Surrogate-model predictions for real and hypothetical materials.

Calculations on glassy 41Al<sub>2</sub>O<sub>3</sub>–40Ga<sub>2</sub>O<sub>3</sub>–19Y<sub>2</sub>O<sub>3</sub> (mol%) with ML-DFT (r2SCAN) (remark: a learned potential made the glass) yield an energy of formation per atom of -2.9 eV per atom.